Machine-learning estimates, not calculations

monoclinic ZrO2, copper substituting for zirconium complexed with titanium substituting for zirconium by estimated HSE06 => binding energy (Fermi level at the host's own trapped hole's level, energy cost of separating the pair) 0.15 eV
monoclinic HfO2 (P2_1/c), silicon substituting for oxygen complexed with a hafnium vacancy defect by ML-HSE06 => binding energy ((Si_{O}-Vac_{Hf})^{6-} formed from Si_{O}^{2-} + Vac_{Hf}^{4-}, energy cost of separating the pair) -0.2 eV
hexagonal BN, interstitial germanium diffusion, doubly negative by surrogate HSE06 => migration barrier 0.58 eV
β-Si3N4 (P6_3/m), tin substituting for silicon complexed with a silicon vacancy defect by ML-estimated HSE06 (remark: shallow levels aren't counted) => trap level Et − Ev (2-/3-) 3.24 eV